ML estimates for possibly hypothetical materials (not first-principles results):

Crystal	Space group	System	Theory	Energy cost of swapping two nearby atoms [eV]
NH<sub>4</sub>FeBr<sub>3</sub>	P1, no. 1	H and N on each other's sites, charge: 0	ML-r2SCAN meta-GGA	2.01